Rough figures, taken from calculations and perturbed at random.

Density functional theory with approximate r2SCAN+rVV10 with HSE06 band edges puts the n-SBH for Pm-3m RuAl(110) on F-43m BN(110) (remark: this method failed a lab check: a barrier's change between two metals on one substrate) at about 3.6 eV.
In approximate r2SCAN with HSE06 band edges, the n-SBH associated with the interface between Ni3Si and BAs(001) (remark: this method failed its lab check) is about 1.52 eV.
The approximate r2SCAN+rVV10 with HSE06 band edges number for the n-SBH of a CuAu(101) (P4/mmm) contact to ZrO2(110) (P2_1/c) (remark: this method failed a lab check: a barrier's change between two metals on one substrate) is about 1.98 eV.
For the interface between ScNi and AlGaN2(000-1) (remark: this method failed its lab check), approximate r2SCAN with HSE06 band edges gives the n-SBH as 1.4 eV.
With approximate r2SCAN with HSE06 band edges, the n-SBH for the interface between Au5Sn and α-Ga2O3(0001) (remark: this method failed its lab check) is 1.41 eV.
Within approximate r2SCAN with HSE06 band edges, the n-SBH for PdIn on CdZnTe2(001) (remark: this method failed a lab check: a barrier's change between two contacts on one III–V crystal; this method failed a lab check: a barrier's change between two nitrides or other such compounds on Si or Ge) comes to about 0.8 eV.
